# Properties predicted by machine learning

formula & space group & functional & result \\
\hline
RhVO4 & Cmcm & ML-DFT-r2SCAN & hole effective mass 1.89 mₑ \\
As$_{18}$Se$_{70}$S$_{12}$ glass (at.%) & - & an ML model of a learned potential & specific mass 3.91 g/cm3 \\